Values estimated by a neural network for known or invented materials (not calculations).

Calculations on GeCoAl<sub>2</sub> (I4/mmm) with ML-DFT-PBEsol yield a shear modulus μ of 44.3 GPa. Calculations on Mg<sub>2</sub>CuO<sub>3</sub> (P2<sub>1</sub>/c) with ML-r2SCAN+U yield a valence-band hole effective mass of 3.3 m₀. With ML-DFT-HSE06, we obtain for HfSr<sub>2</sub>Na<sub>2</sub>Ba<sub>4</sub>Te<sub>9</sub>(1 1 2) surface (Immm) (from the bulk band edges) an ionization potential of 4.65 eV. With ML-r2SCAN+rVV10, we obtain for V<sub>6</sub>Pt<sub>6</sub>AlNa<sub>4</sub> (Im-3m) a heat of formation of -0.36 eV/atom. With ML-r2SCAN+rVV10 with HSE06 band edges, we obtain for trigonal SrZn<sub>2</sub>As<sub>2</sub>(0001)/tetragonal AcOCl(001), coincidence cell 2 a valence-band offset (SrZn<sub>2</sub>As<sub>2</sub> minus AcOCl) of 3.57 eV. With ML-DFT-r2SCAN, we obtain for amorphous Si65Ti18Nb9Y8 oxide (remark: a learned potential made the glass) an ε<sub>s</sub> of 7.18. Calculations on Zn<sub>2</sub>GeTiAs<sub>4</sub> (I-4) with ML-r2SCAN, quasi-harmonic to first order yield a r²SCAN orientation-averaged coefficient of linear thermal expansion at 300 K of 6.7 ×10⁻⁶ K⁻¹. With ML-DFT-r2SCAN, we obtain for a (0 0 1)-oriented surface of lithium aluminum sulfate (LiAl(SO<sub>4</sub>)<sub>2</sub>) (C2/m) (from the bulk band edges) an ionization potential of 6.94 eV. With ML-DFT-r2SCAN, we obtain for amorphous H40B40Si20 at 2.020 g/cm³ (remark: a learned potential made the glass) an ε<sub>s</sub> of 12.2. Calculations on CoAl(110) on In2O3(0001) (corundum structure) with ML-r2SCAN+rVV10 (remark: this method failed a lab check) yield a work of interfacial separation per unit area of 1.54 J m⁻². Calculations on Ru in Au at 500 K with ML-DFT-r2SCAN yield a free energy of solute segregation to grain boundaries of -0.10 eV. Calculations on Li on Sr's site in SrCdZnSb2 (P3m1) (in the growth that favours it most) with ML-r2SCAN with HSE06 band edges (remark: further charges may be stable) yield a ΔH<sub>f</sub> (E<sub>F</sub> = E<sub>VBM</sub> + E<sub>g</sub>/2) of 0.15 eV. Calculations on BaGeSb glass (atomic ratio Ba:Ge:Sb = 36:45:19) with ML-r2SCAN with HSE06's shift (remark: a learned potential made the glass; this method failed a lab check) yield an estimated optical band gap E<sub>g</sub> from the Tauc plot of 1.24 eV. With ML-DFT-r2SCAN, we obtain for a neutral P vacancy in HfTa5P5 (Cm) (P-rich) a ΔE<sub>f</sub> of 3.41 eV. With an ML model of the study of a defect (r2SCAN, against HSE06's band edges), we obtain for H at an interstitial site in bismuth tantalate (BiTaO<sub>4</sub>) (Pnna) (remark: further charges may be stable) a defect formation energy for a midgap Fermi level, minimized over the allowed atomic chemical potentials of 0.17 eV. With ML-DFT-r2SCAN, we obtain for an Ag<sub>3</sub>Zr/a-ZrO<sub>2</sub> stack (remark: a learned potential made the glass; this method failed a lab check) an eWF of 3.82 eV. Calculations on a neutral Se vacancy defect in TaSrKSe<sub>4</sub> (P2<sub>1</sub>/m) (Se-rich limit) with ML-r2SCAN+rVV10 yield a ΔE<sub>f</sub> of 3.69 eV. With ML-DFT-r2SCAN, we obtain for Pb<sub>2</sub>Lu<sub>6</sub>BaO<sub>12</sub> (Cc) a direction-averaged coefficient of linear thermal expansion (CLTE) at 300 K of 7.9 ×10⁻⁶ K⁻¹. With ML-r2SCAN with HSE06 band edges, we obtain for Ti-site Zn in ordered Ti<sub>0.25</sub>Zr<sub>0.75</sub>O<sub>2</sub> (P1) (remark: further charges may be stable) an acceptor ionization energy (0/−1) of 1.07 eV. With ML-DFT-r2SCAN, we obtain for Ir<sub>5</sub>Ti<sub>3</sub>(1 3 1) surface (Cmmm) an E<sub>ads</sub>(H) from r2SCAN of -0.94 eV. Calculations on Ba<sub>2</sub>GeAs<sub>2</sub>(0 1 0) surface (P2<sub>1</sub>/c) with ML-DFT-r2SCAN yield a surface energy of 0.56 J m⁻². Calculations on Gd<sub>2</sub>ZnO<sub>4</sub> (Fd-3m) with ML-r2SCANh yield a high-frequency dielectric constant of 3.88. With ML-r2SCAN with HSE06 band edges, we obtain for Zr-site vanadium in zirconia (ZrO<sub>2</sub>) (Pbca) (in the growth environment that most promotes this defect) (remark: further charges may be stable) a ΔH<sub>f</sub> (E<sub>F</sub> = E<sub>VBM</sub> + E<sub>g</sub>/2) of 1.07 eV. Calculations on a native Mn interstitial in manganese antimonate (MnSb<sub>2</sub>O<sub>6</sub>) (Pbcn) (in the growth environment that most promotes this defect) with ML-r2SCAN with HSE06 band edges (remark: further charges may be stable) yield a ΔH<sub>f</sub> (E<sub>F</sub> = E<sub>VBM</sub> + E<sub>g</sub>/2) of 0.87 eV. Calculations on Gd2Au (Pnma) with ML-DFT-r2SCAN yield a shear modulus μ of 21.2 GPa. Calculations on Pd<sub>3</sub>NbGe<sub>4</sub> (P2<sub>1</sub>/m) with ML-DFT-r2SCAN yield an electrical resistivity at 300 K of 44.9 uOhm cm. Calculations on SiPSe glass (atomic ratio Si:P:Se = 19:48:33) with ML-r2SCAN+rVV10 (remark: a learned potential made the glass) yield a Young's modulus of 20.8 GPa. With ML-DFT-r2SCAN, we obtain for CaCuSr<sub>2</sub>O<sub>4</sub> (P4/mmm) (for T = 300 K) a lattice thermal conductivity κ<sub>l</sub> in the absence of isotopic disorder of 7.1 W/mK. Calculations on NdB<sub>3</sub>N<sub>4</sub>(21-30) surface (P-62c) with ML-DFT-r2SCAN (remark: 4f levels left out) yield an ionization potential of 3.95 eV. Calculations on As and In on each other's sites in In2BAs (I-42d) (charge: 0) with ML-DFT-r2SCAN yield a formation energy of a close antisite pair of 2.87 eV. Calculations on Ca<sub>10</sub>Ba<sub>3</sub>Te<sub>2</sub> (C2/m) with ML-DFT-r2SCAN (remark: without LO-TO splitting) yield a top zone-centre optical mode of 187 1/cm. With ML-r2SCAN with HSE06 band edges, we obtain for a VPt/α-Ga<sub>2</sub>O<sub>3</sub>(11-20) stack (remark: this method failed a lab check) an electron injection barrier of 0.68 eV.